IrSb [Pnma] / ML-DFT-PBEsol / electrical resistivity at 300 K 38.4 micro-ohm cm
amorphous SiO2/HfO2 interface modified by an oxide layer of 75 at.% In and 25 at.% Ti on a cation basis / ML-DFT-r2SCAN (remark: a learned potential made the glass; this method failed a lab check; the HfO2 is largely crystalline) / shift in threshold voltage -0.111 V
orthorhombic NbZrLaO6 [Pna2_1] / ML-PBE0 / electronic dielectric constant 4.49
cubic MgFe4Ti3 [Im-3m] / ML-DFT-r2SCAN / bulk modulus B 113 GPa
CrLuTe3 bilayer / ML-r2SCAN+rVV10 (remark: this method failed a lab check) / work of separation W_sep 0.311 J m⁻²
monoclinic CdSc2Te3S [P2_1/c] / ML-DFT-r2SCAN / hole effective mass 0.40 m₀
orthorhombic GdCaON [Pmmm], (031) surface plane, from the bulk band edges / ML-DFT-r2SCAN / IP 2.88 eV
InGaAs2(001) covered by VPd3 / ML-r2SCAN with HSE06 band edges (remark: this method failed a lab check) / n-type SBH 0.03 eV